Surrogate-model predictions

We ran estimated r²SCAN+rVV10 on Li(110) deposited on Mg3NF3(100) (remark: this method failed a lab check: work of separation) and found that its work of separation is 0.73 J/m².

We ran estimated r²SCAN+rVV10 on Ni3Sn4(100) deposited on Tm2O2S(0001) (remark: this method failed a lab check: work of separation) and found that its work of separation is 1.35 J/m².

We ran estimated r²SCAN+rVV10 on NdPt2(110) deposited on Hf3Te2(001) and found that its work of separation is 1.09 J/m².

When CrB4(101) deposited on Ba2HfS4(001) is calculated with estimated r²SCAN+rVV10 (remark: this method failed a lab check: work of separation), the work of separation is 0.9 J/m².

When Mg(10-11) deposited on PdCoO2(0001) is calculated with estimated r²SCAN+rVV10, the work of separation is 4.8 J/m².

We ran estimated r²SCAN+rVV10 on Hf2Si(101) deposited on CoSi2(111) and found that its work of separation is 3.59 J/m².

When Os(0001) deposited on YB6(111) (calcium hexaboride structure) is calculated with estimated r²SCAN+rVV10 (remark: this method has passed no lab check, and failed one on pairs that react), the work of separation is 3.5 J/m².

We ran estimated r²SCAN+rVV10 on MgTe2(110) deposited on B(11-20) and found that its work of separation is 1.8 J/m².